Estimates, from a fitted model

Each compound, then its ML-estimated band-gap energy [electronvolts]
RbLa2TaO6 (rubidium lanthanum tantalum oxide) | 4.6
Cs0.95Rb0.05Cl | 8.1
Cu2CdGe0.5Si0.5S4 | 2.2
Cu0.8Fe0.2O (copper iron oxide) | 1.7
K2HgBi(SH)S3 | 2.1
Ga1.8Cu0.32Se2.68 (gallium copper selenide) | 1.9
EuTl2GeSe4 | 1.6
FeTa2NO5 | 1.6